PdSc<sub>2</sub>O<sub>4</sub> (P2/c, No. 13) by ML-DFT (r2SCAN) => modulus of rigidity (G) 54 GPa
Y<sub>6</sub>In<sub>3</sub>Ga<sub>4</sub>Ni<sub>3</sub>Pt<sub>4</sub> (I222, No. 23) by ML-DFT-PBEsol => modulus of rigidity (G) 43.8 GPa
Zr<sub>3</sub>CuPt<sub>2</sub>Zn<sub>2</sub>Al (Amm2, No. 38) by ML-DFT (r2SCAN) => modulus of rigidity (G) 60 GPa
Ra<sub>3</sub>Li<sub>2</sub>V<sub>8</sub>O<sub>24</sub> (P1, No. 1) by ML-DFT (r2SCAN) => modulus of rigidity (G) 21.5 GPa
YbIn7Pd2Au2 (P3m1) by ML-DFT (r2SCAN) => modulus of rigidity (G) 24.6 GPa
YGe5Pd (Cmcm) by ML-DFT (r2SCAN) => modulus of rigidity (G) 44.0 GPa
MgTa<sub>2</sub>Te<sub>15</sub>Pt<sub>3</sub> (Pmc2<sub>1</sub>, No. 26) by ML-DFT (r2SCAN) => modulus of rigidity (G) 14.6 GPa
CoMo<sub>6</sub>Se<sub>8</sub> (R-3, No. 148) by ML-DFT-PBEsol => modulus of rigidity (G) 30.2 GPa